{"formula": "Sr6SnO8", "sg": "F-43m", "xc": "ML-HSE06", "predicted band gap E_g [eV]": 3.4}
{"formula": "interface between Hf(0001) and CaTiO₃(100) (orthorhombic perovskite structure)", "xc": "ML-r²SCAN+rVV10", "remark": "this method failed a lab check", "separation work [J m⁻²]": 2.5}
{"formula": "ZrO₂ covered by largely disordered Au₃Al, with 2 O/nm² at the interface", "xc": "ML-r2SCAN", "remark": "a learned potential made the glass", "unrelaxed W_sep [J m⁻²]": 3.2}
{"formula": "BeSiAs₂ (010) surface", "sg": "Pna2₁, no. 33", "xc": "ML-r2SCAN", "specific surface energy [J m⁻²]": 0.9}
{"formula": "Mn₁₅Y₂Ge₉N₂₄ (110) surface", "sg": "C2, no. 5", "xc": "ML-r2SCAN", "specific surface energy [J m⁻²]": 1.4}
{"formula": "Sr₅CuS₆", "sg": "C2/m, no. 12", "xc": "ML-r²SCAN+rVV10", "remark": "without LO-TO splitting", "highest phonon wavenumber at q = 0 (without LO–TO splitting) [cm^-1]": 273}
{"formula": "melt-quenched amorphous (Ta₂O₅)₀.₃₄₁(Al₂O₃)₀.₂₈₅(SiO₂)₀.₃₇₄", "xc": "ML-r²SCAN+rVV10", "remark": "a learned potential made the glass", "ΔE_form [eV per atom]": -3.0}
{"formula": "Rh₂₀Pt₉Ni₃Fe₆Gd₂", "sg": "Cmc2₁, no. 36", "xc": "ML-r2SCAN", "predicted band gap E_g [eV]": 0.0}